Surrogate-model predictions

CaF$_2$(110)/BAs(110) was studied in ML-estimated r2SCAN+rVV10, where its work of separation per unit area equals 0.31 J/m2.
TiO(20$\bar{1}$)/ZrSi$_2$(021) was studied in ML-estimated r2SCAN+rVV10, where its work of separation per unit area equals 2.08 J/m2.